Ba2InNbO6 (barium indium niobate) in #149 by ML-r²SCAN -> static εr 29.3
Mg2Ga2Se2S3 in P-3m1 by ML-r2SCAN and r2SCAN+rVV10 -> static εr 9.8